trigonal MnFe3Ni2 (P-3m1) was studied in ML-r2SCAN meta-GGA, where its plasma frequency equals 5.7 eV.
monoclinic MnNb2V18CoNi2 (Cm) was studied in ML-r2SCAN meta-GGA, where its plasma frequency equals 2.6 eV.
orthorhombic TiMn3RuP4 (Cmcm) was studied in ML-r2SCAN meta-GGA, where its plasma frequency equals 2.1 eV.
hexagonal BaLa2Ga6 (P6/mmm) was studied in ML-r2SCAN meta-GGA, where its plasma frequency equals 2.9 eV.
Within ML-r2SCAN meta-GGA, cubic ZrMnNiAu3 (I-43m) is found to have a plasma frequency of 3.5 eV.
Y6RhPt5 (Cmmm) was studied in ML-r2SCAN meta-GGA, where its plasma frequency equals 6.1 eV.
orthorhombic Sr2Pd3ZnAl4 (Cmmm) was studied in ML-r2SCAN meta-GGA, where its plasma frequency equals 4.8 eV.
tetragonal Sc4TiPt5 (P4/mmm) was studied in ML-r2SCAN meta-GGA, where its plasma frequency equals 5.7 eV.
tetragonal NbTa2B2 (I4/mmm) was studied in ML-r2SCAN meta-GGA, where its plasma frequency equals 5.1 eV.
Cr5FeIr6 (Immm) was studied in ML-r2SCAN meta-GGA, where its plasma frequency equals 3.7 eV.
Within ML-r2SCAN meta-GGA, rhombohedral Ca2NiMn3 (R-3m) is found to have a plasma frequency of 2.8 eV.
Within ML-r2SCAN meta-GGA, tetragonal Ti2MnNb (P4/mmm) is found to have a plasma frequency of 4.7 eV.